Surrogate-model predictions

## hafnon, HfSiO4, single P atom replacing Si adjacent to a single W atom replacing Hf
ML-predicted HSE06 results
defect-pair binding energy for P_Si(+1) + W_Hf(-1) → P_Si–W_Hf(0): 0.64 eV

## zinc-blende GaP, substitutional Re on the Ga sublattice next to substitutional Sn on the Ga sublattice
surrogate HSE06 results
binding energy of the neutral pair: 0.77 eV

## 4H-SiC (P63mc), Ag_Si-La_Si complex
surrogate HSE06 results
binding energy (positive if they attract) (Ag_Si(0) + La_Si(+1) → Ag_Si–La_Si(+1)): 0.61 eV

## α-quartz SiO2, Ba at a site normally held by Si and the Fe-on-Si substitution on neighbouring sites
ML-HSE06 results
pair binding energy at total charge +1: 1.47 eV